Surrogate-model predictions

Task: estimate the ML-estimated r2SCAN+rVV10 result for cubic Sc4C3(110)/monoclinic MgWO4(110).
Answer: interface separation energy 3.3 J/m2

Task: estimate the ML-estimated r2SCAN+rVV10 result for P-3m1 AgScSe2(0001) on P63/mmc WSe2(0001).
Answer: interface separation energy 0.6 J/m2